Surrogate-model predictions

estimated HSE06 predicts that P on O's site next to Sr on Hf's site in monoclinic HfO2 (remark: shallow levels aren't counted) has a transition level below conduction band (+1/-1) of 2.8 eV.
estimated HSE06 predicts that Al on Ti's site next to interstitial C in tetragonal SrTiO3 (I4/mcm) (remark: shallow levels aren't counted) has a E_C − ε(0/-1) of 0.42 eV.
estimated HSE06 gives a nearest-neighbor pair of an O vacancy and Re replacing a Ga atom in monoclinic Ga2O3 (remark: shallow levels aren't counted) a +4/+3 transition level relative to the CBM (downward) of 2.36 eV.
ML-HSE06 predicts that the Al_Ga-Ga_N pair in hexagonal GaN (remark: shallow levels aren't counted) has a charge transition level (-1/-2) below the conduction band minimum of 0.24 eV.
ML-estimated HSE06 predicts that a single Cu interstitial next to an interstitial Mn atom in cubic ZnS (remark: shallow levels aren't counted) has a ε(+3/+2) measured down from the conduction band edge of 2.9 eV.
ML-estimated HSE06 predicts that the Na_Al substitutional defect with Ca substituting for Al as its nearest neighbour in α-Al2O3 (R-3c) (remark: shallow levels aren't counted) has a -2/-3 transition level relative to the CBM (downward) of 5.7 eV.
ML-predicted HSE06 predicts that an interstitial Fe atom with the Na interstitial as its nearest neighbour in diamond cubic Si (Fd-3m) (remark: shallow levels aren't counted) has a charge transition level (+2/+1) below the conduction band minimum of 0.81 eV.
ML-estimated HSE06 predicts that Se on O's site next to interstitial Na in quartz (SiO2) (P3221) (remark: shallow levels aren't counted) has a E_C − ε(+3/+1) of 7.67 eV.
surrogate HSE06 predicts that carbon in place of one oxygen atom paired with an yttrium atom occupying a titanium site in anatase TiO2 (remark: shallow levels aren't counted) has a +3/+1 thermodynamic level below the CBM of 0.48 eV.
ML-predicted HSE06 gives boron on the zirconium site paired with nitrogen replacing an oxygen atom in monoclinic ZrO2 (remark: shallow levels aren't counted) an energy of the +3/+2 transition below the conduction band bottom of 3.5 eV.
ML-estimated HSE06 gives the 1NN complex of In occupying one Zn site with the Fe-on-Zn substitution in zincite (ZnO) (remark: shallow levels aren't counted) a +2/+1 transition level relative to the CBM (downward) of 1.22 eV.
surrogate HSE06 predicts that Te replacing a P atom paired with a Na atom at an interstitial site in zinc-blende GaP (remark: shallow levels aren't counted) has a +2/0 level below the conduction band minimum of 0.08 eV.
surrogate HSE06 gives the Zr_Ge substitutional defect as a nearest neighbour of one C atom in place of a host Ge atom in rutile GeO2 (remark: shallow levels aren't counted) a ε(+1/0) measured down from the conduction band edge of 3.34 eV.
surrogate HSE06 gives In at a site normally held by Zr directly beside a single Be interstitial in HfZrO4 (Pc) (an ordered alloy) (remark: shallow levels aren't counted) a distance of the +2/+1 level below the conduction band of 5.23 eV.
surrogate HSE06 predicts that the Al_Si-Li_Si complex in 4H-SiC (remark: shallow levels aren't counted) has a CBM-referenced depth of ε(-3/-4) of 0.55 eV.
ML-estimated HSE06 gives C substituting for N immediately neighbouring Be at an interstitial site in orthorhombic Si2N2O (remark: shallow levels aren't counted) a E_C − ε(+1/-1) of 1.45 eV.
ML-HSE06 gives an extra H atom between lattice sites adjacent to one Cl atom in an interstitial position in litharge-type SnO (remark: shallow levels aren't counted) an energy of the +2/0 transition below the conduction band bottom of 0.5 eV.
ML-predicted HSE06 predicts that one Ga atom in place of a host Be atom paired with one F atom in place of a host O atom at nearest-neighbour distance in wurtzite BeO (P63mc) (remark: shallow levels aren't counted) has a distance of the +2/0 level below the conduction band of 4.02 eV.
estimated HSE06 gives the Hf_B-Y_B complex in bulk hexagonal BN (remark: shallow levels aren't counted) an energy of the 0/-1 transition below the conduction band bottom of 1.19 eV.
ML-predicted HSE06 gives the 1NN complex of a single Ge atom replacing C with the Li interstitial in diamond (C) (remark: shallow levels aren't counted) a ε(0/-1) measured down from the conduction band edge of 1.05 eV.
surrogate HSE06 gives a vacancy of Al next to interstitial Li in wurtzite AlN (P63mc) (remark: shallow levels aren't counted) a ε(+1/0) measured down from the conduction band edge of 4.57 eV.
surrogate HSE06 predicts that a complex of a Be_Si substitution and La on the Zr site in ZrSiO4 (I41/amd) (remark: shallow levels aren't counted) has a CBM-referenced depth of ε(-1/-2) of 4.46 eV.
surrogate HSE06 predicts that the Ti_Sc-V_O complex in bixbyite Sc2O3 (remark: shallow levels aren't counted) has a depth of the 0/-1 level below the CBM of 0.8 eV.
estimated HSE06 gives Cd replacing a Ga atom next to Na replacing an In atom in InGaZnO4 (P2/m) (an ordered alloy) (remark: shallow levels aren't counted) a -1/-2 thermodynamic level below the CBM of 1.96 eV.
estimated HSE06 predicts that a nearest-neighbor pair of C at a Si site and As in place of one Si atom in beta-Si3N4 (P63/m) (remark: shallow levels aren't counted) has a transition level below conduction band (-3/-5) of 0.18 eV.
estimated HSE06 gives a nearest-neighbor pair of an extra, interstitial Cl atom and Cl substituting for O in bixbyite Y2O3 (remark: shallow levels aren't counted) a distance of the +2/+1 level below the conduction band of 3.83 eV.
ML-estimated HSE06 gives one Ni atom in place of a host La atom paired with the Zr_La substitutional defect at nearest-neighbour distance in hexagonal La2O3 (remark: shallow levels aren't counted) a +1/0 thermodynamic level below the CBM of 4.21 eV.
surrogate HSE06 gives the Se_P substitutional defect as a nearest neighbour of substitutional Fe on the In site in zinc-blende InP (remark: shallow levels aren't counted) a +1/0 transition level relative to the CBM (downward) of 1.11 eV.
ML-estimated HSE06 gives the S_O-O_i complex in bixbyite In2O3 (remark: shallow levels aren't counted) a +5/+2 level below the conduction band minimum of 1.69 eV.